Bi2SnTe4 (C2/m) | ML-DFT (r2SCAN) | formation energy -0.24 eV atom⁻¹
Cd6Zr9N16 (P-42m), (102) surface | ML-DFT (r2SCAN) | surface energy per unit area 1.39 J/m^2